We used a machine-learned model to estimate what the named method would give for every value below; these are not calculations or measurements. Some random noise has been added.

Turning to a single Ti interstitial and interstitial Zn in adjacent positions in the germanium lattice, the ML-predicted HSE06 pair binding energy (energy of the isolated neutral defects minus that of the neutral pair) amounts to 1.16 eV.
We consider an interstitial Al atom and Mn at an interstitial site in adjacent positions in the SiGe, ordered as zinc blende (the real alloy is random) lattice, for which the ML-predicted HSE06 neutral-pair binding energy is 1.37 eV.
For an interstitial Na atom and one Cu atom in an interstitial position in adjacent positions in the SiGe, ordered as zinc blende (the real alloy is random) lattice, the ML-predicted HSE06 neutral-pair binding energy is 0.79 eV.
In the ML-predicted HSE06 description of interstitial F as a nearest neighbour of a single W atom replacing Ge in Ge (remark: all defects neutral), the pair binding energy is 1.7 eV.
Question: For a pair of adjacent defects in SiGe (F-43m) comprising C at an interstitial site and the Mn_i defect, what is the defect-pair binding energy (all species neutral, positive for attraction) in ML-predicted HSE06? Answer: 1.9 eV.
In the ML-predicted HSE06 description of interstitial Cu directly beside substitutional O on the Ge site in Ge (Fd-3m), the defect-pair binding energy (all species neutral, positive for attraction) is 1.7 eV.
What does ML-predicted HSE06 give for the association energy (energy released on pairing, with all species neutral) of a substitutional Hf atom adjacent to N on a host lattice site in Si? 2.0 eV.
Based on ML-predicted HSE06, the pair binding strength (energy by which the neutral pair lies below its separate neutral constituents) for one vanadium atom in place of a host Ge atom and a single Nb atom replacing Si side by side in SiGe (F-43m) is estimated at 1.4 eV.
The pair binding energy (energy of the isolated neutral defects minus that of the neutral pair) obtained with ML-predicted HSE06 for one Mg atom in place of a host Si atom and a single N interstitial side by side in SiGe (F-43m) is about 1.4 eV.
The defect-defect binding energy that ML-predicted HSE06 assigns to one Pt atom in an interstitial position immediately neighbouring the Ta-on-Si substitution in SiGe, ordered as zinc blende (the real alloy is random) (remark: all defects neutral) is 1.25 eV.
Modelling substitutional Y on the Si site and one Zn atom in place of a host Si atom on neighbouring sites in SiGe with ML-predicted HSE06, one finds that the pair dissociation energy (energy needed to split the neutral pair into isolated neutral defects) is about 0.96 eV.
Result for Cu substituting for Ge in the first coordination shell of Ga substituting for Ge in SiGe, ordered as zinc blende (the real alloy is random), ML-predicted HSE06 level, pair binding energy (neutral charge states, negative if unbound): 0.4 eV.
Here the defect binding energy (pair and separate parts all uncharged, positive means bound) for an interstitial Zn atom directly beside one Si atom in place of a host Ge atom in Ge (Fd-3m) is given by ML-predicted HSE06 as about 0.41 eV.
The pair dissociation energy (energy needed to split the neutral pair into isolated neutral defects) obtained with ML-predicted HSE06 for the first-neighbour pair formed by the Nb interstitial and the Ru_i defect in SiGe, ordered as zinc blende (the real alloy is random) is 1.1 eV.
What does ML-predicted HSE06 give for the binding energy of the added interstitial of a single Ru interstitial trapped by the vacancy-dopant cluster S3V in germanium (remark: all defects neutral)? 1.7 eV.
With ML-predicted HSE06, the neutral-pair binding energy (positive when the pair is more stable than its separate neutral parts) for the Co_Ge substitutional defect and a single F atom replacing Ge on neighbouring sites in SiGe (F-43m) is about 1.4 eV.
The entry for a complex of interstitial S and interstitial Sc at nearest-neighbour separation in Si records the ML-predicted HSE06 defect-pair binding energy (all species neutral, positive for attraction) as 1.4 eV.
